Surrogate-model predictions

We ran ML-estimated r2SCAN+rVV10 on Pmmn RuB2(100) on R-3m Sb(01-15) and found that its work of separation is 1.55 J m-2.

When chalcopyrite-type CuPN2(101) deposited on cubic CuI(110) is calculated with ML-estimated r2SCAN+rVV10, the work of separation is 0.87 J m-2.

When α2-Ti3Al(0001) deposited on cubic NiMnSb(100) is calculated with ML-estimated r2SCAN+rVV10, the work of separation is 3.76 J m-2.

We ran ML-estimated r2SCAN+rVV10 on fcc Rh(110) deposited on rhombohedral NaInS2(10-14) (remark: this method failed a lab check: work of separation) and found that its work of separation is 2 J m-2.

When δ-NbN(100) deposited on monoclinic TiO(20-1) is calculated with ML-estimated r2SCAN+rVV10, the work of separation is 1.6 J m-2.

We ran ML-estimated r2SCAN+rVV10 on rhombohedral MoS2(0001) deposited on rhombohedral Ca2PI(10-14) and found that its work of separation is 0.35 J m-2.

When C2/c Ta6S(001) on Cmcm FeAl6(001) is calculated with ML-estimated r2SCAN+rVV10, the work of separation is 4.3 J m-2.

When Pd(001)/CoSi(110) is calculated with ML-estimated r2SCAN+rVV10 (remark: this method has passed no lab check, and failed one on pairs that react), the work of separation is 3.92 J m-2.

We ran ML-estimated r2SCAN+rVV10 on cubic HfRu(110) deposited on orthorhombic BaTiO3(010) (remark: this method failed a lab check: work of separation) and found that its work of separation is 2.26 J m-2.

We ran ML-estimated r2SCAN+rVV10 on hexagonal LaZn5(11-21) deposited on triclinic Ca2V2O7(001) (remark: this method failed a lab check: work of separation) and found that its work of separation is 1.28 J m-2.

We ran ML-estimated r2SCAN+rVV10 on Cu(001) on B-ended Mo2B(001) (CuAl2 structure) (remark: this method has passed no lab check, and failed one on pairs that react) and found that its work of separation is 3.6 J m-2.

We ran ML-estimated r2SCAN+rVV10 on Pnma NiSi(111) on Fm-3m Cu(100) and found that its work of separation is 3.45 J m-2.

When cubic V3Sb(110) deposited on fluorite-type PrH2(110) is calculated with ML-estimated r2SCAN+rVV10, the work of separation is 2.69 J m-2.

When cubic CsCl(100) deposited on trigonal Te(10-10) is calculated with ML-estimated r2SCAN+rVV10, the work of separation is 0.22 J m-2.

When tetragonal MnIr(112) deposited on TiO2(101) [I41/amd] is calculated with ML-estimated r2SCAN+rVV10 (remark: this method failed a lab check: work of separation), the work of separation is 1.66 J m-2.

When hexagonal Ru(10-10) deposited on rock-salt LiI(100) is calculated with ML-estimated r2SCAN+rVV10 (remark: this method failed a lab check: work of separation), the work of separation is 1.26 J m-2.

When Na(110)/LiGaO2(100) is calculated with ML-estimated r2SCAN+rVV10 (remark: this method failed a lab check: a work of adhesion's change between two substrates), the work of separation is 1.47 J m-2.

When tetragonal Sr2ZnN2(001) deposited on tetragonal BaTe3(001) is calculated with ML-estimated r2SCAN+rVV10, the work of separation is 0.73 J m-2.

We ran ML-estimated r2SCAN+rVV10 on Ta(110)/B2O3(01−11) (remark: this method failed a lab check: a work of adhesion's change between two substrates) and found that its work of separation is 1.01 J m-2.

We ran ML-estimated r2SCAN+rVV10 on hexagonal NiAs(10-11) deposited on wurtz-stannite Cu2MgSiS4(110) (remark: this method failed a lab check: work of separation) and found that its work of separation is 0.82 J m-2.

We ran ML-estimated r2SCAN+rVV10 on orthorhombic Ir3Si4(100) deposited on cubic NaCl(110) (remark: this method failed a lab check: work of separation) and found that its work of separation is 0.46 J m-2.

When rhombohedral PdCoO2(01-12) deposited on CsCl-type LiTl(110) is calculated with ML-estimated r2SCAN+rVV10, the work of separation is 2.19 J m-2.

When orthorhombic SrCO3(001) deposited on hexagonal CaP(10-10) is calculated with ML-estimated r2SCAN+rVV10, the work of separation is 0.85 J m-2.

When rutile RuO2(101) deposited on orthorhombic InBr(010) is calculated with ML-estimated r2SCAN+rVV10 (remark: this method failed a lab check: work of separation), the work of separation is 0.97 J m-2.

We ran ML-estimated r2SCAN+rVV10 on P63/mmc Tb(10-11) on P63/mcm Ti5Si3(0001) and found that its work of separation is 2.87 J m-2.

When P42/mnm MgF2(110) on P-3m1 SnS2(0001) is calculated with ML-estimated r2SCAN+rVV10, the work of separation is 0.24 J m-2.

When I-42d AgAlTe2(110) on F-43m ZnTe(110) is calculated with ML-estimated r2SCAN+rVV10, the work of separation is 0.85 J m-2.

We ran ML-estimated r2SCAN+rVV10 on CoAl(110)/Mo2C(110) (remark: this method has passed no lab check, and failed one on pairs that react) and found that its work of separation is 3.88 J m-2.

When Fe(110)/ZrSiO4(101) is calculated with ML-estimated r2SCAN+rVV10 (remark: this method failed a lab check: a work of adhesion's change between two substrates), the work of separation is 1.68 J m-2.

When cubic NbC(100) deposited on tetragonal Ta4N5(001) is calculated with ML-estimated r2SCAN+rVV10, the work of separation is 3.48 J m-2.

We ran ML-estimated r2SCAN+rVV10 on orthorhombic GeS(001) deposited on tetragonal ZnGa2Se4(100) and found that its work of separation is 0.25 J m-2.

We ran ML-estimated r2SCAN+rVV10 on rock-salt LaBi(100) deposited on rhombohedral LiRhO2(10-14) (remark: this method failed a lab check: work of separation) and found that its work of separation is 1.74 J m-2.